Neural-network predictions for possibly hypothetical materials (not first-principles results)

[ML-DFT (r2SCAN)] NiAgAl2 (Fm-3m), neutral silver vacancy, silver chemical potential at its upper limit: defect formation energy = -0.12 eV
[ML-HSE06 with spin–orbit coupling] junction between Al0.375Ga0.625N and In0.0625Al0.6875Ga0.25N on a (0001) GaN substrate (remark: this method failed a lab check): electron barrier from the first layer into the second = 0.18 eV
[ML-r2SCAN+rVV10] Mn5Bi3 (P63/mcm), (10-10) surface: work function = 4.22 eV
[ML-HSE06 with spin–orbit coupling] ZnO/In0.125Al0.875N on Al0.5Ga0.5N(10−10) (remark: this method failed a lab check): hole barrier from the first layer into the second = 0.61 eV